Machine-learning estimates, not calculations

P63/mmc AuSn(0001) on P63/mmc NiSb(10-11)
functional: ML-r2SCAN+rVV10
interfacial work of separation: 2.14 J m⁻²

Fe(110) deposited on Si(100)
functional: ML-r2SCAN+rVV10
remark: this method failed a lab check: work of separation
interfacial work of separation: 3.39 J m⁻²

Fm-3m Ir(111) on I41/amd Zr9S2(101)
functional: ML-r2SCAN+rVV10
interfacial work of separation: 5.19 J m⁻²

Cr(100) deposited on Pd₄Se(001)
functional: ML-r2SCAN+rVV10
interfacial work of separation: 4.01 J m⁻²

YbHg(100) deposited on rhombohedral Ga₂O₃(01-12)
functional: ML-r2SCAN+rVV10
remark: this method failed a lab check: work of separation
interfacial work of separation: 2.65 J m⁻²

Cmcm CrB(010) on R-3m AgInO2(01-12)
functional: ML-r2SCAN+rVV10
remark: this method failed a lab check: work of separation
interfacial work of separation: 2.29 J m⁻²

Os(0001) deposited on ZrGe₂(001)
functional: ML-r2SCAN+rVV10
interfacial work of separation: 3.44 J m⁻²

IrGe(001) deposited on Re(0001)
functional: ML-r2SCAN+rVV10
interfacial work of separation: 3.72 J m⁻²